According to ML-r²SCAN+U, FeMo3O6 (Iba2) has an estimated band gap of 1.27 eV. At the ML-r²SCAN+rVV10 level, PdSiO4 (C2/m) shows an estimated band gap of 1.78 eV. According to ML-r²SCAN+U+rVV10, tetragonal Rb2CuHgBr6 (#139) has an estimated band gap of 0.78 eV. At the ML-r²SCAN+rVV10 level, monoclinic V2GaSe6 (#12) shows an estimated band gap of 0.00 eV.